Within ML-r2SCAN, Zn/Cu site exchange in hexagonal Cu1 Zn2 (No. 180) (charge: 0) is found to have a defect formation energy E_form of a closely spaced antisite pair of 0.21 eV.

Bi/Y site exchange in orthorhombic Bi5 La1 Y4 (No. 71) (charge: 0) was studied in ML-r2SCAN, where its defect formation energy E_form of a closely spaced antisite pair equals 5.74 eV.

Within ML-r2SCAN, Ti and Zr on each other's sites in Zr9Ti4Fe (P63/mmc) (charge: 0) is found to have a defect formation energy E_form of a closely spaced antisite pair of 0.11 eV.

Within ML-r2SCAN, Sc/Ce site exchange in monoclinic Ba5 Ce4 O15 Sc1 (No. 8) (charge: 0) is found to have a defect formation energy E_form of a closely spaced antisite pair of 0.00 eV.

Within ML-r2SCAN+rVV10, As/Ga site exchange in rhombohedral ordered GaAs0.5P0.5 (No. 160) (charge: 0) is found to have a defect formation energy E_form of a closely spaced antisite pair of 2.79 eV.

Se/O site exchange in rhombohedral Mg3 O6 Se1 (No. 148) (charge: 0) was studied in ML-r2SCAN, where its defect formation energy E_form of a closely spaced antisite pair equals 8.19 eV.

Within ML-r2SCAN, Ba and Au on each other's sites in Ba2AuIn7 (P4mm) (charge: 0) is found to have a defect formation energy E_form of a closely spaced antisite pair of 2.69 eV.

La/Se site exchange in rhombohedral La6 O12 Se1 (No. 148) (charge: 0) was studied in ML-r2SCAN, where its defect formation energy E_form of a closely spaced antisite pair equals 2.17 eV.

Yb/Ni site exchange in tetragonal Ga3 Ni6 Sr1 Ti1 Yb9 (No. 99) (charge: 0) was studied in ML-r2SCAN, where its defect formation energy E_form of a closely spaced antisite pair equals 1.91 eV.

Within ML-r2SCAN, Cr/Sr site exchange in cubic Cr3 Ga1 Sr3 (No. 227) (charge: 0) is found to have a defect formation energy E_form of a closely spaced antisite pair of 2.06 eV.

Al and Re on each other's sites in AlRe3O12 (R3m) (charge: 0) was studied in ML-r2SCAN, where its defect formation energy E_form of a closely spaced antisite pair equals 4.44 eV.

Au/Sr site exchange in orthorhombic Au1 Sr1 (No. 63) (charge: 0) was studied in ML-r2SCAN, where its defect formation energy E_form of a closely spaced antisite pair equals 3.53 eV.

Within ML-r2SCAN, Mn/Ge site exchange in orthorhombic Au6 Ge2 Mn1 (No. 69) (charge: 0) is found to have a defect formation energy E_form of a closely spaced antisite pair of 0.01 eV.

Ni/Ti site exchange in η-Ti4Ni2O (charge: 0) was studied in ML-r2SCAN, where its defect formation energy E_form of a closely spaced antisite pair equals 1.57 eV.

B/Ni site exchange in orthorhombic B7 Ni2 (No. 55) (charge: 0) was studied in ML-r2SCAN, where its defect formation energy E_form of a closely spaced antisite pair equals 2.31 eV.

Ge/Hf site exchange in trigonal C8 Dy3 Ge4 Hf9 (No. 156) (charge: 0) was studied in ML-r2SCAN, where its defect formation energy E_form of a closely spaced antisite pair equals 5.15 eV.